Surrogate-model predictions

Calculations on I on the N sublattice in the first coordination shell of one Sn atom in place of a host Al atom in wurtzite AlN [P63mc] with surrogate HSE06 yield a binding energy (positive if they attract) (I_N(0) + Sn_Al(-1) → I_N–Sn_Al(-1)) of 1.06 eV.
With surrogate HSE06, we obtain for a complex of germanium replacing a strontium atom and lithium on the titanium site in tetragonal SrTiO3 [I4/mcm] an energy gain upon Ge_Sr(0) + Li_Ti(-3) → Ge_Sr–Li_Ti(-3) of 0.26 eV.
Calculations on one Y atom in place of a host Ga atom and the Be-on-Ga substitution side by side in β-Ga2O3 with ML-predicted HSE06 yield a binding energy of the -1 complex of 0.26 eV.
Calculations on the Ti_Al-Co_i pair in alpha-Al2O3 with estimated HSE06 yield a binding energy (positive if they attract) (Ti_Al(-1) + Co_i(0) → Ti_Al–Co_i(-1)) of 1.05 eV.
With ML-estimated HSE06, we obtain for the V_B defect directly beside substitutional Mo on the B site in hexagonal BN a binding energy (positive if they attract) (Mo_B(+1) + v_B(-1) → Mo_B–v_B(0)) of 3.54 eV.
With ML-HSE06, we obtain for a complex of Re occupying one In site and the Al_In substitutional defect at nearest-neighbour separation in c-In2O3 an energy lowering upon pairing, Al_In(0) + Re_In(+3) → Al_In–Re_In(+3) of 0.21 eV.
Calculations on the Mn_Cd-Mn_i pair in zinc-blende CdTe [F-43m] with ML-predicted HSE06 yield a binding energy of the pair in charge state +1 of 0.64 eV.
Calculations on a copper interstitial next to interstitial fluorine in zinc-blende SiGe [F-43m] (an ordered alloy) with ML-HSE06 yield a binding energy associated with Cu_i(+1) + F_i(+1) → Cu_i–F_i(+2) of -0.06 eV.
Calculations on Sn on the Y site beside C on the Y site in cubic Y2O3 [Ia-3] with estimated HSE06 yield a binding energy, neutral complex from neutral partners of 2.61 eV.
With ML-predicted HSE06, we obtain for the 1NN complex of interstitial C with Sn occupying one Si site in 4H-SiC a charge-conserving binding energy for Sn_Si(0) + C_i(-1) → Sn_Si–C_i(-1) of 0.02 eV.
Calculations on the nearest-neighbour configuration of the Al-on-W substitution and a single Mn atom replacing W in 2H-WSe2 [P63/mmc] with ML-HSE06 yield a complex binding energy with E_F at mid-gap of 0.71 eV.
With ML-predicted HSE06, we obtain for Ga on Sn's site next to W on Sn's site in litharge-type SnO a binding energy (positive if they attract) (between neutral defects) of 0.74 eV.
With ML-predicted HSE06, we obtain for the N_P-Re_Ga complex in zinc-blende GaP a binding energy of the pair in charge state +1 of 0.2 eV.
With estimated HSE06, we obtain for the Au_C-Mn_i pair in diamond a binding energy when E_F lies at mid-gap of 4.68 eV.
Calculations on one Sc atom in place of a host Ti atom adjacent to Te at a site normally held by O in anatase TiO2 [I41/amd] with ML-HSE06 yield a E_B (neutral) of 1.28 eV.
Calculations on a Fe_i interstitial beside a F interstitial in silicon with estimated HSE06 yield a binding energy in the neutral charge state of 1.26 eV.
Calculations on a single Na interstitial immediately neighbouring S on the N sublattice in β-Si3N4 with ML-predicted HSE06 yield a binding energy of the +2 complex of -0.54 eV.
With surrogate HSE06, we obtain for a single H interstitial and Ga substituting for Si side by side in α-quartz SiO2 a reaction energy gain for Ga_Si(0) + H_i(+1) → Ga_Si–H_i(+1) of 0.66 eV.
With estimated HSE06, we obtain for a Li_Ga substitution paired with Nb in place of one Ga atom in wurtzite GaN [P63mc] a complex binding energy with E_F at the valence band's top of 0.8 eV.
Calculations on C occupying one O site next to a single Li interstitial in cuprite Cu2O with ML-predicted HSE06 yield a neutral binding energy of 1.79 eV.
Calculations on Cl on Te's site next to Ta on Zn's site in zinc-blende ZnTe with surrogate HSE06 yield a pair binding energy for a Fermi level at mid-gap of 0 eV.
Calculations on a single C atom replacing As in the first coordination shell of Li on the Ga sublattice in zinc-blende GaAs with estimated HSE06 yield an energy released by the reaction C_As(-1) + Li_Ga(0) → C_As–Li_Ga(-1) of 0.16 eV.
With surrogate HSE06, we obtain for the Cu_i-H_i pair in monoclinic HfO2 a binding energy (positive if they attract) (Cu_i(+2) + H_i(+1) → Cu_i–H_i(+3)) of -0.32 eV.
With estimated HSE06, we obtain for substitutional C on the O sublattice next to substitutional Y on the Mg sublattice in MgO [Fm-3m] a binding energy (positive if they attract) (C_O(+4) + Y_Mg(+1) → C_O–Y_Mg(+5)) of -1.61 eV.
With ML-predicted HSE06, we obtain for Al occupying one Si site next to one Sc atom in place of a host Si atom in ZrSiO4 [I41/amd] a pair binding energy for a Fermi level at the valence band's top of 0.44 eV.
With ML-estimated HSE06, we obtain for the F_As-Fe_In complex in In0.5Ga0.5As, with In and Ga in alternate (001) planes (the real alloy is mostly random) a binding energy in the neutral charge state of 1.09 eV.
With ML-HSE06, we obtain for N on O's site next to interstitial Cu in Hf0.5Zr0.5O2 in hafnia's polar orthorhombic form, with Hf and Zr in alternate (001) planes a binding energy of the complex formed via N_O(-1) + Cu_i(+1) → N_O–Cu_i(0) of 0.67 eV.
With ML-predicted HSE06, we obtain for a single Ba atom replacing In paired with Sn substituting for Ga at nearest-neighbour distance in InGaZnO4 [P2/m] (an ordered alloy) a fixed-charge binding energy (q = +2) of -0.16 eV.
Calculations on Ga on the Sn sublattice directly beside Ti at a site normally held by Sn in tetragonal rutile SnO2 with ML-HSE06 yield a binding energy (attraction positive) for Ga_Sn(+1) + Ti_Sn(+1) → Ga_Sn–Ti_Sn(+2) of 0.1 eV.
With ML-estimated HSE06, we obtain for the nearest-neighbour configuration of a single Be interstitial and Be at an interstitial site in rutile GeO2 a binding energy (positive if they attract) (Be_i(+2) + Be_i(+2) + 3 e⁻ → Be_i–Be_i(+1)) of 0.12 eV.
Calculations on the In vacancy beside substitutional F on the P sublattice in ZB InP with estimated HSE06 yield a Fermi-level-dependent binding energy at the valence band's top of 1.54 eV.
With estimated HSE06, we obtain for the 1NN complex of the K_i defect with an interstitial H atom in germanium a binding energy (positive if they attract) (Fermi level at the conduction band's bottom) of 0.82 eV.